A fitted model's guesses for materials that may not exist (not calculations)

At the ML-r²SCAN level, Ba5Mg2Ag6Sn7 [Pmmn] shows a cohesive energy of 3.15 eV/atom.
According to ML-r²SCAN+rVV10, Ba6AlAs2 [P4mm] has a cohesive energy of 3.34 eV/atom.
According to ML-r²SCAN, NaRbTa4O10F2 [I-4m2] has a cohesive energy of 6.67 eV/atom.
According to ML-r²SCAN, HfY3 [P-3m1, no. 164] has a cohesive energy of 4.63 eV/atom.
At the ML-r²SCAN+rVV10 level, Sb3GeSe6 [P-3c1, no. 165] shows a cohesive energy of 3.10 eV/atom.
At the ML-r²SCAN+rVV10 level, Ca9FeP12W2 [P-3, no. 147] shows a cohesive energy of 4.47 eV/atom.
According to ML-r²SCAN, Zr2CuRu [Cmcm, no. 63] has a cohesive energy of 5.81 eV/atom.
At the ML-r²SCAN level, MgZnSn2Sb2P2 [C2, no. 5] shows a cohesive energy of 2.91 eV/atom.
According to ML-r²SCAN+rVV10, ScAlTe2S [Pnma, no. 62] has a cohesive energy of 4.40 eV/atom.
At the ML-r²SCAN+rVV10 level, SrNiCu [Imma, no. 74] shows a cohesive energy of 3.63 eV/atom.
According to ML-r²SCAN+rVV10, Ti2Au2B3 [Cmcm, no. 63] has a cohesive energy of 5.85 eV/atom.
According to ML-r²SCAN+rVV10, LaMg5Ga2 [Amm2, no. 38] has a cohesive energy of 2.67 eV/atom.
According to ML-r²SCAN, SrCaCr2Cu2Pd [P-43m, no. 215] has a cohesive energy of 3.37 eV/atom.
At the ML-r²SCAN level, Pd6RuAl2 [Immm] shows a cohesive energy of 4.73 eV/atom.
At the ML-r²SCAN level, LaBiO [P4/nmm, no. 129] shows a cohesive energy of 5.42 eV/atom.
According to ML-r²SCAN, BaGa3LaThN6 [P1, no. 1] has a cohesive energy of 5.09 eV/atom.
According to ML-r²SCAN, AgZn2O(BO3) [P21/c, no. 14] has a cohesive energy of 4.55 eV/atom.
At the ML-r²SCAN level, CaScCoAu8 [C2/m, no. 12] shows a cohesive energy of 3.88 eV/atom.
At the ML-r²SCAN level, Cr2Ni5Pt5Rh4 [I-4m2] shows a cohesive energy of 5.14 eV/atom.
At the ML-r²SCAN level, Rb3AgP4 [Pmmn, no. 59] shows a cohesive energy of 2.76 eV/atom.
At the ML-r²SCAN level, SrSc2Te4 [Cmcm, no. 63] shows a cohesive energy of 4.29 eV/atom.
According to ML-r²SCAN+rVV10, Zr2Ti3Be15S28 [I-43m, no. 217] has a cohesive energy of 4.69 eV/atom.
At the ML-r²SCAN level, LiEuAsS3 [P21/c, no. 14] shows a cohesive energy of 3.84 eV/atom.
At the ML-r²SCAN level, Hf15ZrO32 [R3m, no. 160] shows a cohesive energy of 7.77 eV/atom.
At the ML-r²SCAN level, TbInCd [I4mm, no. 107] shows a cohesive energy of 3.01 eV/atom.
At the ML-r²SCAN level, YHfPt2Ga2 [P-3m1] shows a cohesive energy of 5.69 eV/atom.
At the ML-r²SCAN level, ScCoGe2 [Immm] shows a cohesive energy of 4.69 eV/atom.
At the ML-r²SCAN level, InSiGe4Os4 [Pm] shows a cohesive energy of 5.56 eV/atom.
At the ML-r²SCAN level, CaY3Th2N2 [P3m1] shows a cohesive energy of 5.31 eV/atom.
At the ML-r²SCAN+rVV10 level, Ba2SrPb2Sn4 [C2/m, no. 12] shows a cohesive energy of 3.56 eV/atom.
At the ML-r²SCAN level, Ga7Sn8RuF40 [P-1, no. 2] shows a cohesive energy of 4.16 eV/atom.
At the ML-r²SCAN level, Sr2PdPt4Si3 [P-4m2, no. 115] shows a cohesive energy of 5.33 eV/atom.